Estimated by a model fitted to DFT

formula	space group	case	theory	remark	result
HfO2	Pca21	Mo on Hf's site next to Te on O's site	estimated HSE06	-	association energy (energy cost of separating the pair) for Mo(Hf)′′′′ + Te(O)^× -> (Mo(Hf)-Te(O))′′′′ 1.46 eV
sinoite (disilicon dinitride oxide)	-	(Ti(Si)–V(O)) defect complex	surrogate HSE06	shallow levels aren't counted	ε(0/−) − Ev 4.02 eV
beta-Ga2O3	C2/m	As on Ga's site next to Mg on Ga's site	surrogate HSE06	-	association energy (energy cost of separating the pair) for As(Ga)^× + Mg(Ga)′ -> (As(Ga)-Mg(Ga))′ 0.1 eV
gallium mononitride	-	(Mg(Ga)–Zr(Ga)) defect complex	ML-HSE06	-	association energy (energy cost of separating the pair) for Mg(Ga)′ + Zr(Ga)^• -> (Mg(Ga)-Zr(Ga))^× 0.54 eV
MgO	Fm-3m	vacancy of O next to interstitial C	ML-HSE06	-	association energy (energy cost of separating the pair) for neutral pair from neutral constituents 2.47 eV
germanium	-	(Mo(Ge)–Na(i)) defect complex	surrogate HSE06	-	association energy (energy cost of separating the pair) for neutral pair from neutral constituents 0.32 eV
anatase titanium(IV) oxide	I4_1/amd, tetragonal	Zr(i) diffusion, doubly positive	surrogate r2SCAN	-	migration barrier 1.31 eV
α-Al2O3	R-3c	I on O's site next to interstitial H	surrogate HSE06	-	association energy (energy cost of separating the pair) for neutral pair from neutral constituents 3.69 eV
hafnium zirconate	Pc, monoclinic	(Mg(Hf)–V(Hf)) defect complex, alloy in an ordered configuration	ML-predicted HSE06	-	association energy (energy cost of separating the pair) for Mg(Hf)′′ + V(Hf)′′′′ -> (Mg(Hf)-V(Hf))′′′′′′ -0.9 eV
quartz (silicon(IV) oxide)	P3_221, trigonal	(Zn(Si)–V(Si)) defect complex	ML-estimated HSE06	shallow levels aren't counted	ε(0/−) − Ev 2.27 eV
rhombohedral yttrium oxide fluoride	R-3m, rhombohedral	S(i) diffusion, net charge 0	ML-predicted r2SCAN	-	migration barrier 1.14 eV
boron nitride	F-43m, cubic	(O(N)–Sc(B)) defect complex	ML-HSE06	shallow levels aren't counted	ε(+/0) − Ev 4.85 eV
2H-moly disulfide	-	(Ti(Mo)–Fe(i)) defect complex	estimated HSE06	shallow levels aren't counted	ε(+/0) − Ev 0.07 eV
m-zirconium(IV) oxide	-	(Cl(O)–W(Zr)) defect complex	ML-estimated HSE06	shallow levels aren't counted	ε(3+/2+) − Ev 2.72 eV
wurtzite ZnO	P63mc	Si on O's site next to interstitial Ni	ML-HSE06	shallow levels aren't counted	ε(4+/2+) − Ev 0.14 eV
gallium(III) antimonide	-	(Al(Ga)–Mn(i)) defect complex	ML-predicted HSE06	-	association energy (energy cost of separating the pair) for Fermi level at the valence band maximum 0.08 eV
4H-carborundum	P6_3mc, hexagonal	(Al(Si)–Te(C)) defect complex	ML-estimated HSE06	shallow levels aren't counted	ε(+/−) − Ev 2.86 eV
BeO	P63mc	W migration by the interstitial mechanism, wurtzite, charge +2	ML-r2SCAN	-	migration barrier 2.22 eV
c-boron monoarsenide	-	(K(B)–Si(As)) defect complex	surrogate HSE06	-	association energy (energy cost of separating the pair) for K(B)′ + Si(As)′ -> (K(B)-Si(As))′′ -0.13 eV
bixbyite diindium trioxide	-	(C(O)–Cl(i)) defect complex	estimated HSE06	shallow levels aren't counted	ε(3+/+) − Ev 2.27 eV
diamond cubic Si	Fd-3m	interstitial Cr next to interstitial Na	ML-HSE06	-	association energy (energy cost of separating the pair) for Cr(i)^× + Na(i)^• -> (Cr(i)-Na(i))^• 0.3 eV
cubic Y2O3	Ia-3	C on O's site next to Nb on Y's site	ML-predicted HSE06	-	association energy (energy cost of separating the pair) for C(O)^• + Nb(Y)^•• -> (C(O)-Nb(Y))^••• 0.8 eV
gallium monoarsenide	-	(Mg(Ga)–F(i)) defect complex	ML-predicted HSE06	-	association energy (energy cost of separating the pair) for neutral pair from neutral constituents 1.05 eV
diamond (carbon)	-	(Co(C)–N(C)) defect complex	estimated HSE06	-	association energy (energy cost of separating the pair) for Co(C)′ + N(C)^• -> (Co(C)-N(C))^× 3.65 eV